Estimated by a model fitted to DFT

cubic Y2O3 (Ia-3), Be on Y's site next to Fe on Y's site by ML-estimated HSE06 => association energy ((Be<sub>Y</sub>-Fe<sub>Y</sub>)[2+] formed from Be<sub>Y</sub>[+] + Fe<sub>Y</sub>[+], isolated defects minus complex) 0.69 eV
ZnGaInO<sub>4</sub> (P2/m, No. 10), complex of substitutional Sc on the Zn site and interstitial Mn (Sc<sub>Zn</sub>–Mn<sub>i</sub>), ordered alloy by estimated HSE06 => association energy (Fermi level in the middle of the gap, isolated defects minus complex) -0.72 eV
wurtzite AlN, complex of substitutional Zr on the Al site and interstitial O (Zr<sub>Al</sub>–O<sub>i</sub>) by surrogate HSE06 => association energy (neutral defects, isolated defects minus complex) 2.38 eV
sphalerite (ZnS), complex of substitutional Hf on the Zn site and substitutional P on the Zn site (Hf<sub>Zn</sub>–P<sub>Zn</sub>) by ML-HSE06 => association energy (Fermi level in the middle of the gap, isolated defects minus complex) 0.09 eV
α-GaN, complex of substitutional B on the Ga site and interstitial O (B<sub>Ga</sub>–O<sub>i</sub>) by surrogate HSE06 (remark: shallow levels aren't counted) => ε(0/2−) − E<sub>v</sub> 2.9 eV
diamond (C), complex of a lattice vacancy and interstitial Cr (v<sub>C</sub>–Cr<sub>i</sub>) by ML-estimated HSE06 => association energy ((v<sub>C</sub>-Cr<sub>i</sub>)[2−] formed from v<sub>C</sub>[−] + Cr<sub>i</sub>[−], isolated defects minus complex) 7.87 eV
2H-MoS<sub>2</sub>, complex of substitutional Cl on the S site and substitutional Zn on the Mo site (Cl<sub>S</sub>–Zn<sub>Mo</sub>) by ML-estimated HSE06 (remark: shallow levels aren't counted) => ε(0/−) − E<sub>v</sub> 0.25 eV
ZB GaAs, complex of substitutional Al on the Ga site and substitutional Be on the Ga site (Al<sub>Ga</sub>–Be<sub>Ga</sub>) by estimated HSE06 => association energy (neutral defects, isolated defects minus complex) -0.02 eV
cuprite Cu2O, B on Cu's site next to C on Cu's site by surrogate HSE06 => association energy (Fermi level at the valence band maximum, isolated defects minus complex) -0.1 eV
ZrO2 (P42/nmc), Sb migration by the interstitial mechanism, tetragonal, charge -1 by ML-estimated HSE06 => migration barrier 0.92 eV
β-Si3N4 (P63/m), Ti on Si's site next to interstitial Fe by estimated HSE06 => association energy ((Ti<sub>Si</sub>-Fe<sub>i</sub>)[2−] formed from Ti<sub>Si</sub>[2−] + Fe<sub>i</sub>[0], isolated defects minus complex) 1.01 eV
zinc-blende GaP (F-43m), Se on P's site next to Si on Ga's site by ML-estimated HSE06 => association energy ((Se<sub>P</sub>-Si<sub>Ga</sub>)[2+] formed from Se<sub>P</sub>[+] + Si<sub>Ga</sub>[+], isolated defects minus complex) -0.62 eV
HfZrO4 (Pc), W on Hf's site next to a vacancy of O, an ordered alloy by ML-HSE06 (remark: shallow levels aren't counted) => ε(+/0) − E<sub>v</sub> 3.78 eV
SiC (P6<sub>3</sub>mc, No. 186), vacancy-mediated Ru diffusion on the C sublattice, 4H, q=+2 by estimated r²SCAN => migration barrier 5.7 eV
CaF2 (Fm-3m), Hf migration by the interstitial mechanism, fluorite-type, charge +1 by ML-predicted HSE06 => migration barrier 2.01 eV
SiO<sub>2</sub> (P3<sub>2</sub>21, No. 154), diffusion of interstitial Ge, α-quartz, q=+4 by estimated HSE06 => migration barrier 0.69 eV
c-Si, complex of a substitutional P impurity and interstitial Li (P<sub>Si</sub>–Li<sub>i</sub>) by surrogate HSE06 (remark: shallow levels aren't counted) => ε(2+/0) − E<sub>v</sub> 0.87 eV
zinc-blende BAs, complex of substitutional O on the As site and a missing B atom (O<sub>As</sub>–v<sub>B</sub>) by surrogate HSE06 (remark: shallow levels aren't counted) => ε(−/2−) − E<sub>v</sub> 1.07 eV
polar orthorhombic HfO<sub>2</sub> (Pca2<sub>1</sub>, No. 29), complex of substitutional Mn on the Hf site and a Hf interstitial (Mn<sub>Hf</sub>–Hf<sub>i</sub>) by estimated HSE06 => association energy ((Mn<sub>Hf</sub>-Hf<sub>i</sub>)[+] formed from Mn<sub>Hf</sub>[2−] + Hf<sub>i</sub>[3+], isolated defects minus complex) 2.98 eV
AlAs (F-43m, No. 216), diffusion of interstitial Te, zinc-blende, q=+1 by estimated HSE06 => migration barrier 1.36 eV
GaSb (F-43m, No. 216), vacancy-mediated Ti diffusion on the Ga sublattice, zinc-blende, q=-2 by ML-estimated r²SCAN => migration barrier 1.75 eV
rhombohedral AlLaO<sub>3</sub> (R-3c, No. 167), complex of substitutional Li on the La site and substitutional Lu on the Al site (Li<sub>La</sub>–Lu<sub>Al</sub>) by estimated HSE06 (remark: shallow levels aren't counted) => ε(0/−) − E<sub>v</sub> 0.94 eV
SnO2 (P42/mnm), Pt migration by the interstitial mechanism, rutile, charge 0 by surrogate HSE06 => migration barrier 0.79 eV
beta-Ga2O3 (C2/m), Ti on Ga's site next to interstitial Fe by ML-predicted HSE06 (remark: shallow levels aren't counted) => ε(3+/2+) − E<sub>v</sub> 1.73 eV
HfSiO<sub>4</sub> (I4<sub>1</sub>/amd, No. 141), vacancy-mediated S diffusion on the O sublattice, zircon-type, q=+1 by ML-r²SCAN => migration barrier 3.24 eV
cubic Sc<sub>2</sub>O<sub>3</sub>, complex of substitutional Se on the O site and substitutional Zr on the Sc site (Se<sub>O</sub>–Zr<sub>Sc</sub>) by ML-estimated HSE06 => association energy (Fermi level in the middle of the gap, isolated defects minus complex) 0.12 eV
zinc-blende InP (F-43m, No. 216), complex of substitutional Al on the In site and interstitial Be (Al<sub>In</sub>–Be<sub>i</sub>) by surrogate HSE06 => association energy ((Al<sub>In</sub>-Be<sub>i</sub>)[0] formed from Al<sub>In</sub>[0] + Be<sub>i</sub>[0], isolated defects minus complex) 0.16 eV
alpha-quartz GeO<sub>2</sub> (P3<sub>1</sub>21, No. 152), complex of substitutional Ga on the Ge site and substitutional Zn on the Ge site (Ga<sub>Ge</sub>–Zn<sub>Ge</sub>) by ML-HSE06 => association energy (Fermi level in the middle of the gap, isolated defects minus complex) -0.37 eV
antiferrodistortive TiSrO<sub>3</sub>, complex of substitutional C on the Sr site and substitutional Ni on the Sr site (C<sub>Sr</sub>–Ni<sub>Sr</sub>) by surrogate HSE06 => association energy ((C<sub>Sr</sub>-Ni<sub>Sr</sub>)[2−] formed from C<sub>Sr</sub>[0] + Ni<sub>Sr</sub>[2−], isolated defects minus complex) 0.62 eV
α-Al<sub>2</sub>O<sub>3</sub> (R-3c, No. 167), complex of substitutional Si on the O site and interstitial Cr (Si<sub>O</sub>–Cr<sub>i</sub>) by ML-estimated HSE06 => association energy ((Si<sub>O</sub>-Cr<sub>i</sub>)[0] formed from Si<sub>O</sub>[−] + Cr<sub>i</sub>[+], isolated defects minus complex) 2.56 eV
rock-salt MgO, complex of substitutional Li on the Mg site and substitutional Te on the O site (Li<sub>Mg</sub>–Te<sub>O</sub>) by surrogate HSE06 (remark: shallow levels aren't counted) => ε(0/−) − E<sub>v</sub> 2.31 eV
h-BN (P63/mmc), In on B's site next to Sb on B's site by ML-HSE06 => association energy (neutral defects, isolated defects minus complex) 0.52 eV